Learned estimates of DFT results for real and hypothetical materials (not simulated directly).

* Fe$_{4}$ThSi (P3m1): ML-r2SCAN ΔH$_{f}$ -0.2 eV/atom
* Sn$_{3}$Ca$_{7}$O$_{2}$ (Cmmm), (110) slab: ML-r2SCAN work function φ 2.6 eV
* Bi15As2 (R-3), (21-31) surface: ML-r²SCAN+rVV10 surface energy σ 0.4 J/m^2
* Y$_{2}$BaGe$_{3}$O$_{10}$ (P2$_{1}$/m): ML-r2SCAN predicted VBM–CBM gap 4.4 eV
* La(001)/wurtzite-structured ZnO(10$\bar{1}$0) interface: ML-r²SCAN+rVV10 with HSE06 band edges φ$_{Bn}$ -0.4 eV
* β-(In$_{0.25}$Ga$_{0.75}$)$_{2}$O$_{3}$/β-(In$_{0.125}$Ga$_{0.875}$)$_{2}$O$_{3}$ heterojunction on a (010) β-Al$_{0.25}$Ga$_{1.75}$O$_{3}$ substrate: an ML model of a dielectric-dependent hybrid + spin-orbit coupling (remark: this method failed a lab check) valence band lineup (β-In$_{0.5}$Ga$_{1.5}$O$_{3}$ measured from β-In$_{0.25}$Ga$_{1.75}$O$_{3}$) 0.1 eV
* amorphous Si76B17Nb7: ML-r2SCAN (remark: a learned potential made the glass) density ρ 4.1 g/cm3
* Rb$_{2}$SrS$_{2}$ (P2$_{1}$): ML-r2SCAN (remark: without LO-TO splitting) top zone-centre optical mode 249 cm^-1